Estimates, from a fitted model

# ML-estimated formation energy [eV/atom]; ML-estimated thermal conductivity [W/(cm K)]; ML-estimated elastic modulus E [gigapascals]; ML-estimated Debye temperature θ_D [K]; ML-estimated linear thermal expansion coefficient [10⁻⁶/K]
FeClF₆: -1.46 0.0174 26.8 230 27.3
YbFe: -0.05 0.107 66 200 18.2
Ta₃Bi₂Cl₂₁: -1.31 0.0065 18.3 140 27.0
Rb₂LiGdBr₆: -2.09 0.0064 21.8 150 32.7
Ni₇Te₉SO₂₈: -1.25 0.0201 88 330 13.0
LiC₂: 0.02 0.199 66 520 28.3
Cs2LiNdI6: -1.71 0.00372 17.2 120 39.2
Nb6Zn7: -0.19 0.198 225 400 10.2
Zr₂CoO: -1.57 0.169 183 360 8.6
Cs5Sr3SiF15: -3.60 0.0075 36.9 220 27.6
MgTeO₄: -1.88 0.181 222 570 6.7
NiSiO3: -2.38 0.071 200 660 10.0
As₃RuO₉: -1.31 0.063 87 380 9.2
Rb₂CsBiF₆: -2.70 0.0060 29.4 180 26.7
Cr23Zr6: 0.00 0.170 181 430 8.5
Pb₀.₅Pt₀.₅La: -0.93 0.0496 65 160 14.1
Eu3Co11: -0.05 0.125 109 260 12.5
KIO: -1.33 0.0095 20.3 150 39.0
ErWFTe₄: -1.03 0.0101 39.9 150 14.5
SrGeN₂: -0.79 0.068 129 400 8.5
BiS: -0.30 0.0094 45.4 170 16.2
NaTaV₄O₁₃: -2.50 0.0237 72 370 8.0
ordered In₀.₂₅Ga₀.₇₅: -0.04 0.54 44.1 190 22.9
Cs(CuSe)₂: -0.64 0.0286 36.3 180 30.4